Estimates for ideal, clean interfaces

At the surrogate r2SCAN+rVV10 level, scheelite-type SrMoO₄ (001) covered by Ce (001) (remark: this method failed a lab check: a work of adhesion's change between two substrates) shows an interface separation energy of 1.39 J m-2.